ScZr2Cu (P4mm) by ML-r²SCAN -> cohesive energy with SOC 4.8 eV atom⁻¹
Ag₂Au₃Zn₃ (Immm) by ML-r²SCAN -> lowest plasma frequency ω_p 7.5 eV
K₂CuSb (Cmcm) by ML-r²SCAN -> electron polaron mass 0.5 m0
Zn₆N₂Ga (C2/m) by ML-r²SCAN -> ε″ (interband, 5 eV) 7.0
Ge₅Se₄S (Pnma) by ML-r2SCAN+rVV10 -> m*_DOS (electrons) 0.7 m0
Y₇AlGe₃Se₅ (R3̄) by ML-r²SCAN -> ε″ (interband, 1 eV) 12
Ti₃V₂Mn (Cmmm) by ML-r²SCAN -> hyperbolic bandwidth 0.00 eV
Hg₃TbS₄I (P6₃mc) by ML-HSE06 -> below-bandgap Fresnel reflectance 0.18